Estimates from a network trained on simulations for known or invented materials (not simulated directly).

We ran ML-DFT (r2SCAN) on Ac₅Au₅Pt₂ (space group C2/m) and found that its minimum plasma energy ħω_p is 2.7 eV.
We ran ML-DFT (r2SCAN) on Sr₂Mg₂Zn₉Ga₅ (space group P6̄m2) and found that its minimum plasma energy ħω_p is 3.6 eV.
When Sr4Au2Bi5 (space group P2/m) is calculated with ML-r2SCAN+rVV10, the minimum plasma energy ħω_p is 3.0 eV.
When Ta₂WNi₉ (space group I4/mmm) is calculated with ML-DFT (r2SCAN), the minimum plasma energy ħω_p is 2.4 eV.
When Ta4AlNi8Rh3 (space group P-1) is calculated with ML-DFT (r2SCAN), the minimum plasma energy ħω_p is 2.1 eV.
When La₈RuAg₂ (space group P3̄1m) is calculated with ML-DFT (r2SCAN), the minimum plasma energy ħω_p is 2.1 eV.
When Nb₂Zn₁₀Ir₃Rh₉ (space group P3̄) is calculated with ML-DFT (r2SCAN), the minimum plasma energy ħω_p is 2.8 eV.
We ran ML-DFT (r2SCAN) on Ta₂Ni₃Rh₃ (space group Pmmm) and found that its minimum plasma energy ħω_p is 2.9 eV.
When Y₃SnC (space group Pmm2) is calculated with ML-DFT (r2SCAN), the minimum plasma energy ħω_p is 1.9 eV.
When Mg₂Zr₂CuAgBi₂ (space group P4̄m2) is calculated with ML-DFT (r2SCAN), the minimum plasma energy ħω_p is 2.4 eV.
We ran ML-DFT (r2SCAN) on La₂YMg₃Ir₂Pt (space group Amm2) and found that its minimum plasma energy ħω_p is 2.4 eV.
We ran ML-DFT (r2SCAN) on Y₆Ga₂Al (space group Immm) and found that its minimum plasma energy ħω_p is 1.1 eV.
When Gd₆Sb₂TeS₃ (space group C2/m) is calculated with ML-r2SCAN+rVV10, the minimum plasma energy ħω_p is 1.9 eV.
When Y₄GaAlC₂ (space group P6̄m2) is calculated with ML-DFT (r2SCAN), the minimum plasma energy ħω_p is 0.4 eV.
When Hf₄SnAsS₂ (space group P2/m) is calculated with ML-r2SCAN+rVV10, the minimum plasma energy ħω_p is 3.0 eV.
When Y6Zn2Ga9Ag5 (space group Cc) is calculated with ML-DFT (r2SCAN), the minimum plasma energy ħω_p is 2.1 eV.
We ran ML-DFT (r2SCAN) on BaIn6Ge2 (space group P4/mmm) and found that its minimum plasma energy ħω_p is 4.7 eV.
When SrHf44B90 (space group Cmmm) is calculated with ML-DFT (r2SCAN), the minimum plasma energy ħω_p is 3.1 eV.
When Zr₂MgCBi (space group P4/mmm) is calculated with ML-r2SCAN+rVV10, the minimum plasma energy ħω_p is 3.9 eV.
We ran ML-DFT (r2SCAN) on LaNiAl₃ (space group Cmmm) and found that its minimum plasma energy ħω_p is 3.0 eV.
We ran ML-DFT (r2SCAN) on Zr₁₀Cu₄Ag₅Sn₂Pt₃ (space group Cm) and found that its minimum plasma energy ħω_p is 1.4 eV.
When CdScNiPd4 (space group I4mm) is calculated with ML-r2SCAN+U, the minimum plasma energy ħω_p is 3.3 eV.
We ran ML-DFT (r2SCAN) on Ca₂Rh₄CdGa (space group P4/mmm) and found that its minimum plasma energy ħω_p is 4.7 eV.
We ran ML-DFT (r2SCAN) on Na₂₈Sr₃CaAg₅Pd₁₅ (space group Imm2) and found that its minimum plasma energy ħω_p is 2.5 eV.